Output of a DFT surrogate for known or invented materials (not calculations).

When the nickel monoaluminide (110)/corundum-structured gallium oxide (0001) interface is calculated with ML-r2SCAN+rVV10 with HSE06 band edges, the Schottky barrier Φ_n is 0.93 eV.
We ran ML-DFT (r2SCAN) on ZnPbSn2(BO3)4 in Pmm2 and found that its average lattice thermal conductivity κ_L at 300 K without isotope scattering (Boltzmann transport equation, r2SCAN) is 2.62 W/(m K).
We ran ML-DFT (r2SCAN) on amorphous GeSeS (atomic ratio Ge:Se:S = 33:60:7) (remark: a learned potential made the glass) and found that its total dielectric constant (electronic + ionic) is 8.1.
When cubic xenon (111)/tetragonal K2HgO2 (001), coincidence cell 2 is calculated with ML-r2SCAN+rVV10 (remark: this method failed a lab check), the interface separation energy is 0.12 J/m2.
We ran ML-DFT (r2SCAN) on a neutral Ag monovacancy (V_{Ag}) in Hf3Ag8B2Se13 in P21 (silver-rich environment) and found that its E_f is 0.47 eV.
When the interface of InxAl1−xAs (x = 0.125) with germanium on GaAs(001) is calculated with ML-HSE06 + SOC (remark: this method failed a lab check), the VBO (In0.125Al0.875As relative to Ge) is -1.06 eV.
When Hf11Al22In3Ga3 in P1 is calculated with ML-DFT (r2SCAN), the formation energy from the elements is -0.39 eV/atom.
We ran ML-DFT (r2SCAN) on TlBi2O4Cl in P4/mmm (remark: without LO-TO splitting) and found that its highest phonon wavenumber at q = 0 (without LO–TO splitting) is 541 1/cm.
We ran an ML model of a dielectric-dependent hybrid + SOC on the interface of Ba0.5Pb0.5Hf0.25Ge0.75O3 with lead titanate on K0.5Ag0.5TaO3(001) (remark: this method failed a lab check) and found that its CBO (PbTiO3 relative to Ba0.5Pb0.5Hf0.25Ge0.75O3) is -0.26 eV.
When O on S's site in Mg2OS in P3m1 (in the growth that favours it most) is calculated with ML-r2SCAN with HSE06 band edges (remark: further charges may be stable), the defect formation energy E^f for a mid-gap Fermi level is 0.77 eV.
We ran ML-r2SCAN with hybrid band edges on amorphous Zn0.7Ti0.3O1.3 on GaN (remark: a learned potential made the glass; this method failed a lab check) and found that its CBO (Zn0.7Ti0.3O1.3 relative to GaN) is 0.62 eV.
We ran ML-DFT (r2SCAN) on the (1 0 0) V2MnSi surface in Ama2 and found that its E_surf is 2.45 J/m2.